formula & method & remark & separation work [J m-2] \\
\hline
Zr$_2$Ni(211) on top of FeSe$_2$(101) & ML-r²SCAN+rVV10 & this method failed a lab check & 3.05 \\
BaCu$_2$O$_2$(101) on top of VIr$_3$(111) & ML-r²SCAN+rVV10 & this method failed a lab check & 1.84 \\